# Predictions of a model fitted to DFT for possibly hypothetical materials (not calculations)

Q: What does ML-r²SCAN+rVV10 give for Pt(001) deposited on Si2N2O(010) (sinoite structure) (remark: this method failed a lab check)?
A: The work of separation is 2.33 J/m².